Machine-learning estimates, not calculations

F-43m ScPtSb(100) on P6222 CrSi2(10-10) by ML-estimated r2SCAN+rVV10 → work of separation 2.56 J/m^2
L10 NbIr(101) on hexagonal Na3P(10-10) by ML-estimated r2SCAN+rVV10 (remark: this method failed a lab check: work of separation) → work of separation 1.45 J/m^2
rutile IrO2(101) on α-B6O(0001) by ML-estimated r2SCAN+rVV10 (remark: this method failed a lab check: work of separation) → work of separation 4.81 J/m^2
tetragonal Sn(100) on trigonal CdAs2O6(10-11) by ML-estimated r2SCAN+rVV10 (remark: this method failed a lab check: work of separation) → work of separation 0.77 J/m^2
I-4 Ti3Ge(110) on Fm-3m Pd(110) by ML-estimated r2SCAN+rVV10 → work of separation 4.37 J/m^2
P4132 Nb3Al2C(110) on P213 PdGa(110) by ML-estimated r2SCAN+rVV10 → work of separation 3.5 J/m^2
Pnma Cr3C(010) on P-31m CaSb2O6(10-11) by ML-estimated r2SCAN+rVV10 (remark: this method failed a lab check: work of separation) → work of separation 3.58 J/m^2
tetragonal MnPd(110) on cubic TiNiSn(110) by ML-estimated r2SCAN+rVV10 (remark: this method failed a lab check: work of separation) → work of separation 3.2 J/m^2
I4/mmm VNi3(001) on Fm-3m Au(110) by ML-estimated r2SCAN+rVV10 → work of separation 3.39 J/m^2
orthorhombic Ta5B6(010) on hexagonal AlN(10-10) by ML-estimated r2SCAN+rVV10 (remark: this method failed a lab check: work of separation) → work of separation 2.76 J/m^2
I-42d CuGaSe2(101) on F-43m ZnTe(110) by ML-estimated r2SCAN+rVV10 → work of separation 0.49 J/m^2
Fm-3m Al(100) on P63/mmc K3Bi(10-10) by ML-estimated r2SCAN+rVV10 (remark: this method failed a lab check: work of separation) → work of separation 0.52 J/m^2